Approximate values from a learned model for known or invented materials (not calculations).

- SrZnGeO4 (I-4): ML-r²SCAN ΔE_f -2.21 eV/atom